- DyOs2 (P63/mmc): ML-r2SCAN absorption cross section per unit volume of a small sphere in water from 400 to 700 nm 11.0 μm²/μm³
- Ru2OsO7 (C2/c, no. 15): ML-r²SCAN+rVV10 absolute DOS spin polarization at EF 0.1 %